ML estimates for possibly hypothetical materials (not calculations)

With ML-r2SCAN, we obtain for CeHfTe2S2 (R3m) an estimated band gap Eg of 0.1 eV. Calculations on LaCuTeSe (P3m1) with ML-r2SCAN+rVV10 yield an estimated band gap Eg of 1.3 eV. With ML-r2SCAN, we obtain for Y4GaAg2Ir (P2_1/m) an estimated band gap Eg of 0.0 eV. Calculations on Tl8Os2Au5Cl7 (Pmm2) with ML-r2SCAN yield an estimated band gap Eg of 0.3 eV. With ML-r2SCAN, we obtain for Nb5MoGa4 (P4/mmm) an estimated band gap Eg of 0.0 eV. Calculations on Sc10Al2Ga6Mo3 (Cmcm) with ML-r2SCAN yield an estimated band gap Eg of 0.0 eV. Calculations on Fe26Pt3 (I4/mmm) with ML-r2SCAN yield an estimated band gap Eg of 0.0 eV. With ML-r2SCAN, we obtain for HfCo3Pt4 (I4/mmm) an estimated band gap Eg of 0.0 eV.